# Learned estimates of DFT results (not calculations)

Crystal, Method, Remark, Result
MgS/Al0.1875Ga0.8125As0.625P0.375 on Al0.875Ga0.125As(001), ML-HSE06+SOC, this method failed a lab check, CBO (Al0.1875Ga0.8125As0.625P0.375 − MgS) -0.24 eV
Al0.375In0.625P/In0.3125Al0.0625Ga0.625P on GaAs(001), ML-HSE06+SOC, this method failed a lab check, CBO (In0.3125Al0.0625Ga0.625P − In0.625Al0.375P) -0.01 eV
InP/Zn0.1875Cd0.5Mg0.3125S0.4375Se0.5625 on InP(110), ML-HSE06+SOC, this method failed a lab check, CBO (Zn0.1875Cd0.5Mg0.3125S0.4375Se0.5625 − InP) 0.08 eV
In0.1875Al0.6875Ga0.125N/Mg0.125Cd0.0625Zn0.8125O on In0.1875Al0.8125N(0001), ML-HSE06+SOC, this method failed a lab check, CBO (Mg0.125Cd0.0625Zn0.8125O − In0.1875Al0.6875Ga0.125N) -0.60 eV
In0.0625Al0.4375Ga0.5N/In0.1875Al0.375Ga0.4375N on AlN(0001), ML-HSE06+SOC, this method failed a lab check, CBO (In0.1875Al0.375Ga0.4375N − In0.0625Al0.4375Ga0.5N) -0.46 eV
Ga0.8125In0.1875As/Ga0.125In0.875P on In0.375Ga0.625As(001), ML-HSE06+SOC, this method failed a lab check, CBO (In0.875Ga0.125P − In0.1875Ga0.8125As) 0.20 eV
Ge0.1875Si0.8125/Ga0.4375Al0.5625As on Si(001), ML-HSE06+SOC, this method failed a lab check, CBO (Al0.5625Ga0.4375As − Si0.8125Ge0.1875) 0.31 eV
Hg0.125Zn0.875S0.3125Se0.6875/Ge on ZnSe(001), ML-HSE06+SOC, this method failed a lab check, CBO (Ge − Hg0.125Zn0.875S0.3125Se0.6875) 0.11 eV
InAs/Zn0.5625Cd0.3125Mg0.125S0.3125Se0.6875 on InP(001), ML-HSE06+SOC, this method failed a lab check, CBO (Zn0.5625Cd0.3125Mg0.125S0.3125Se0.6875 − InAs) 0.64 eV
In0.8125Al0.125Ga0.0625As/In0.25Al0.75As0.25Sb0.75 on InP(001), ML-HSE06+SOC, this method failed a lab check, CBO (In0.25Al0.75As0.25Sb0.75 − In0.8125Al0.125Ga0.0625As) 0.92 eV
Ga0.75In0.25Sb/Ga0.4375Al0.5625As on In0.375Al0.625Sb(110), ML-HSE06+SOC, this method failed a lab check, CBO (Al0.5625Ga0.4375As − In0.25Ga0.75Sb) -0.38 eV
InP0.625As0.375/In0.125Al0.75Ga0.125As0.5Sb0.5 on In0.5Al0.5As(001), ML-HSE06+SOC, this method failed a lab check, CBO (In0.125Al0.75Ga0.125As0.5Sb0.5 − InAs0.375P0.625) 0.88 eV
AlAs/AlP0.3125As0.6875 on GaAs(110), ML-HSE06+SOC, this method failed a lab check, CBO (AlAs0.6875P0.3125 − AlAs) -0.09 eV
Mg0.125Cd0.875S/Ge0.875Si0.125 on GaAs(110), ML-HSE06+SOC, this method failed a lab check, CBO (Si0.125Ge0.875 − Cd0.875Mg0.125S) 0.39 eV
In0.25Al0.1875Ga0.5625As/In0.4375Al0.5625As on In0.25Ga0.75As(001), ML-HSE06+SOC, this method failed a lab check, CBO (In0.4375Al0.5625As − In0.25Al0.1875Ga0.5625As) 0.28 eV
CdSe/Hg0.4375Zn0.5Mg0.0625Se0.8125Te0.1875 on ZnSe(001), ML-HSE06+SOC, this method failed a lab check, CBO (Hg0.4375Zn0.5Mg0.0625Se0.8125Te0.1875 − CdSe) -0.05 eV